Estimated by a model fitted to DFT

Within estimated HSE06 hybrid DFT, substitutional aluminum on the indium site complexed with substitutional manganese on the indium site in monoclinic InGaZnO4 [P2/m, monoclinic] (ordered alloy phase) is found to have a binding energy (positive if they attract) (Fermi level at mid-gap) of 0.01 eV.

Within ML-HSE06 hybrid DFT, substitutional tellurium on the oxygen site complexed with substitutional tungsten on the hafnium site in monoclinic ordered Hf0.5Zr0.5O2 [Pc, monoclinic] (ordered alloy phase) is found to have a binding energy (positive if they attract) (Te_O(0) + W_Hf(+2) → Te_O–W_Hf(+2)) of 0.99 eV.

Substitutional silicon on the oxygen site complexed with substitutional tungsten on the hafnium site in monoclinic HfO2 [P21/c, monoclinic] was studied in ML-estimated HSE06 hybrid DFT, where its binding energy (positive if they attract) (Si_O(-2) + W_Hf(-1) + e⁻ → Si_O–W_Hf(-4)) equals 0.95 eV.

C on O's site next to interstitial Fe in alpha-quartz SiO2 [P3221] was studied in surrogate HSE06 hybrid DFT, where its binding energy (positive if they attract) (between neutral defects) equals 2.74 eV.

S on O's site next to Y on Mg's site in MgO [Fm-3m] was studied in estimated HSE06 hybrid DFT, where its binding energy (positive if they attract) (between neutral defects) equals 0.17 eV.

Within surrogate HSE06 hybrid DFT, substitutional aluminum on the gallium site complexed with a potassium interstitial in GaN is found to have a binding energy (positive if they attract) (between neutral defects) of 0.05 eV.

Substitutional silicon on the indium site complexed with a copper interstitial in bixbyite In2O3 [Ia-3, cubic] was studied in ML-predicted HSE06 hybrid DFT, where its binding energy (positive if they attract) (Si_In(+1) + Cu_i(+1) → Si_In–Cu_i(+2)) equals 0.36 eV.

Within ML-HSE06 hybrid DFT, a substitutional antimony atom complexed with a beryllium interstitial in Si is found to have a binding energy (positive if they attract) (between neutral defects) of 0.37 eV.